Predictions of a model fitted to DFT for possibly hypothetical materials (not simulated directly)

compound & space group & functional & predicted band gap [eV] \\
\hline
TlCaHfBr6 & P-31c & ML-DFT-HSE06 & 1.40 \\